ordered Mg1.5Zn0.5BeSiO5 (space group Cmcm, orthorhombic) / ML-DFT (r2SCAN) / predicted bandgap energy 5.0 eV
ZrTaAg (space group P4/nmm, tetragonal) / ML-DFT (r2SCAN) / predicted bandgap energy 0.0 eV
RbLa2Zn2Ga5Re2 (space group P3m1, trigonal) / ML-r2SCAN+rVV10 / predicted bandgap energy 0.0 eV
Pt5CuZn6 (space group Immm, orthorhombic) / ML-DFT (r2SCAN) / predicted bandgap energy 0.0 eV
MgCuGa11 (space group C2/m, monoclinic) / ML-DFT (r2SCAN) / predicted bandgap energy 0.0 eV
Y2CoTi3Ga4 (space group P-4m2, tetragonal) / ML-DFT (r2SCAN) / predicted bandgap energy 0.0 eV
Mo3Al2Si4 (space group C2, monoclinic) / ML-DFT-PBEsol / predicted bandgap energy 0.0 eV
Sn12Ge3PbS16 (space group Pm, monoclinic) / ML-r2SCAN+rVV10 / predicted bandgap energy 1.0 eV